Learned estimates of DFT results for possibly hypothetical materials

crystal, symmetry, case, theory, remark, (0/-) acceptor level above the valence band [eV]
wolframite-type InNbO4, -, C substituting for O (CO), ML-HSE06, further charges may be stable, 3.13
SrNb6O16, Cm, vanadium substituting for Nb, ML-HSE06, further charges may be stable, 2.30
HgZn2Te3, Cmc21, As substituting for Te (AsTe), ML-r2SCAN+rVV10 with HSE06 band edges, further charges may be stable, 0.03
BS, R-3m, N substituting for S (NS), ML-HSE06, further charges may be stable, 0.68
Sr3W2O9, C2/c, Mn substituting for W (MnW), ML-r2SCAN with HSE06 band edges, further charges may be stable, 1.43
Y3ScO6, R-3, N on O's site, ML-r2SCAN with HSE06 band edges, further charges may be stable, 2.38
MgV2S4, Pnnm, antisite S on the Mg sublattice (S_Mg), ML-r2SCAN with HSE06 band edges, further charges may be stable, 0.95
BiSiTe3, R-3, Sc substituting for Te (ScTe), ML-r2SCAN+rVV10 with HSE06 band edges, further charges may be stable, 0.50
Na3BN2, P21/c, interstitial B, ML-r2SCAN with HSE06 band edges, further charges may be stable, 2.88
Bi3Ga5O12, Ia-3d, Cu substituting for O (CuO), ML-HSE06, further charges may be stable, 2.69
Mg2ZrSiP4, I-4, Cu substituting for Mg (CuMg), ML-HSE06, further charges may be stable, 0.60
Ba3S4I2, C2/c, Te substituting for I (TeI), ML-HSE06, further charges may be stable, 0.93